# Values estimated by a neural network for possibly hypothetical materials

[ML-r2SCAN+rVV10 with HSE06 band edges] Cmcm Nb2B3(010) on Fm-3m MgSe(100) (remark: this method failed a lab check): electron barrier = 0.11 eV
[ML-r2SCAN+rVV10 with HSE06 band edges] TbHg(100) (Pm-3m)/GaBO3(10-11) (R-3c) interface (remark: this method failed a lab check; 4f levels left out): electron barrier = 1.06 eV
[ML-r2SCAN+rVV10 with HSE06 band edges] Pnma Ir2Si(100) on P4/nmm Bi2OS2(001) (remark: this method failed a lab check): electron barrier = -0.17 eV
[ML-r2SCAN+rVV10 with HSE06 band edges] P63/mmc Ru2B3(10-10) on I4/mmm Ca4Sb2O(001) (remark: this method failed a lab check): electron barrier = 0.66 eV
[ML-r2SCAN+rVV10 with HSE06 band edges] ZrPtGe(100) (Pnma)/Cu2ZnGeSe4(001) (I-42m) interface (remark: this method failed a lab check): electron barrier = 0.28 eV
[ML-r2SCAN+rVV10 with HSE06 band edges] SrPd2(111) (Fd-3m)/AgScO2(01-12) (R-3m) interface, coincidence cell 2 (remark: this method failed a lab check): electron barrier = 0.93 eV
[ML-r2SCAN+rVV10 with HSE06 band edges] Mo5Ge3(101) (I4/mcm)/LiC(101) (Immm) interface (remark: this method failed a lab check): electron barrier = 0.89 eV
[ML-r2SCAN+rVV10 with HSE06 band edges] Fe3Si(111) (Fm-3m)/SiC2N4(111) (Pn-3m) interface (remark: this method failed a lab check): electron barrier = 2.58 eV
[ML-r2SCAN+rVV10 with HSE06 band edges] AuZn(100) (Pm-3m)/AlGaN2(010) (Pmc21) [wurtzite (10-10)] interface (remark: this method failed a lab check): electron barrier = 2.09 eV
[ML-r2SCAN+rVV10 with HSE06 band edges] P63/mmc Mg(10-10) on Fm-3m LaP(100) (remark: this method failed a lab check): electron barrier = -0.48 eV
[ML-r2SCAN+rVV10 with HSE06 band edges] Pt(100) (Fm-3m)/Ca2Sn(100) (Pnma) interface (remark: this method failed a lab check): electron barrier = 0.23 eV
[ML-r2SCAN+rVV10 with HSE06 band edges] BaNb4O6(001) (P4/mmm)/SrTiO3(100) (Pm-3m) interface (remark: this method failed a lab check): electron barrier = 0.26 eV
[ML-r2SCAN+rVV10 with HSE06 band edges] Bi(01-12) (R-3m)/CdBr2(0001) (P63mc) [4H polytype] interface (remark: this method failed a lab check): electron barrier = 0.17 eV
[ML-r2SCAN+rVV10 with HSE06 band edges] P-3m1 Sc2C(0001) on I-42d CuBS2(103) (remark: this method failed a lab check): electron barrier = 1.18 eV
[ML-r2SCAN+rVV10 with HSE06 band edges] W5Si3(110) (I4/mcm)/ZnS(110) (F-43m) interface (remark: this method failed a lab check): electron barrier = 1.21 eV
[ML-r2SCAN+rVV10 with HSE06 band edges] ZrN(100) (Fm-3m)/In2Si2O7(010) (C2/m) interface (remark: this method failed a lab check): electron barrier = 0.46 eV
[ML-r2SCAN+rVV10 with HSE06 band edges] VN(100) (Fm-3m)/Al4CO4(110) (Cmc21) interface (remark: this method failed a lab check): electron barrier = 2.33 eV
[ML-r2SCAN+rVV10 with HSE06 band edges] La(0001) (P63/mmc)/In6S7(001) (P21/m) interface (remark: this method failed a lab check): electron barrier = -0.10 eV
[ML-r2SCAN+rVV10 with HSE06 band edges] Pt3Ge(112) (I4/mcm)/Bi2Te3(0001) (R-3m) interface (remark: this method failed a lab check): electron barrier = -0.55 eV
[ML-r2SCAN+rVV10 with HSE06 band edges] P6/mmm YCo5(10-10) on Pnnm PtO2(110) (remark: this method failed a lab check): electron barrier = 0.93 eV
[ML-r2SCAN+rVV10 with HSE06 band edges] Fm-3m Au(100) on Fm-3m KH(100), fit 2 (remark: this method failed a lab check): electron barrier = 1.45 eV
[ML-r2SCAN+rVV10 with HSE06 band edges] Im-3m Li(111) on P63/mmc MoSe2(0001) (remark: this method failed a lab check): electron barrier = 0.47 eV
[ML-r2SCAN+rVV10 with HSE06 band edges] Fm-3m TaC(100) on Pnnm InS(010) (remark: this method failed a lab check): electron barrier = 0.71 eV
[ML-r2SCAN+rVV10 with HSE06 band edges] Im-3m Cr(100) on Pnma GdYO3(001) (remark: this method failed a lab check; 4f levels left out): electron barrier = 2.32 eV
[ML-r2SCAN+rVV10 with HSE06 band edges] TaC(100) (Fm-3m)/AlN(10-10) (P63mc) interface (remark: this method failed a lab check): electron barrier = 2.76 eV
[ML-r2SCAN+rVV10 with HSE06 band edges] ScPd3(110) (Pm-3m)/SnS(100) (Pnma) interface (remark: this method failed a lab check): electron barrier = 0.42 eV
[ML-r2SCAN+rVV10 with HSE06 band edges] Fe(100) (Im-3m)/Lu2O3(100) (Ia-3) interface (remark: this method failed a lab check): electron barrier = 1.79 eV
[ML-r2SCAN+rVV10 with HSE06 band edges] Fm-3m CoSi2(111) on C2/m BiSe2(100) (remark: this method failed a lab check): electron barrier = 0.53 eV
[ML-r2SCAN+rVV10 with HSE06 band edges] Th(100) (Fm-3m)/AgInSe2(110) (I-42d) interface (remark: this method failed a lab check): electron barrier = -0.35 eV
[ML-r2SCAN+rVV10 with HSE06 band edges] FePt(001) (P4/mmm)/ZnS(110) (F-43m) interface (remark: this method failed a lab check): electron barrier = 1.16 eV
[ML-r2SCAN+rVV10 with HSE06 band edges] PrMg(100) (Pm-3m)/Bi2Te2S(0001) (R-3m) interface (remark: this method failed a lab check; 4f levels left out): electron barrier = -0.58 eV
[ML-r2SCAN+rVV10 with HSE06 band edges] Sr2Nb5O9(001) (P4/mmm)/Cs2S(100) (Pnma) interface (remark: this method failed a lab check): electron barrier = 1.31 eV